Q: What does ML-r2SCAN give for the Ag–Ta antisite pair in silver tantalum oxide (Ag3TaO4) [P2/m] (charge: 0)?
A: The formation energy of a close antisite pair is 2.98 eV.

Q: What does ML-r2SCAN give for the Y–Cu antisite pair in Y4CuZn3 intermetallic [Im-3m] (charge: 0)?
A: The formation energy of a close antisite pair is 2.12 eV.

Task: estimate the ML-r2SCAN result for Se and Ge on each other's sites in LaSeGe3 [P63/mmc] (charge: 0).
Answer: formation energy of a close antisite pair 1.97 eV

Task: estimate the ML-r2SCAN result for the Mn–Er antisite pair in erbium manganese silicide (Er2Mn3Si5) [P4/mnc] (charge: 0).
Answer: formation energy of a close antisite pair 2.78 eV

Task: estimate the ML-r2SCAN result for the Mg–Sn antisite pair in Mg6Ag5Sn intermetallic [Immm] (charge: 0).
Answer: formation energy of a close antisite pair 0.13 eV

Task: estimate the ML-r2SCAN result for Au and Sn on each other's sites in Ca2ZrSn2Au [P2/c] (charge: 0).
Answer: formation energy of a close antisite pair 0.71 eV

Task: estimate the ML-r2SCAN+rVV10 result for Ga and Hg on each other's sites in NaHg2GaTe4 [I-42m] (charge: 0).
Answer: formation energy of a close antisite pair 0.12 eV

Task: estimate the ML-r2SCAN result for the Ta–V antisite pair in tantalum vanadium oxide (TaVO5) [Pnma] (charge: 0).
Answer: formation energy of a close antisite pair 1.60 eV

Task: estimate the ML-r2SCAN result for the Sc–Y antisite pair in yttrium copper scandium oxide (YCu2ScO4) [P-3m1] (charge: 0).
Answer: formation energy of a close antisite pair -0.17 eV

Task: estimate the ML-r2SCAN result for the B–Fe antisite pair in iron diboride [P63/mmc] (charge: 0).
Answer: formation energy of a close antisite pair 4.25 eV

Q: What does ML-r2SCAN give for the Sb–W antisite pair in O6 Sb2 W1 [Aea2] (charge: 0)?
A: The formation energy of a close antisite pair is 1.71 eV.

Q: What does ML-r2SCAN give for the In–Fe antisite pair in Co2FeIn intermetallic [Fm-3m] (charge: 0)?
A: The formation energy of a close antisite pair is 0.32 eV.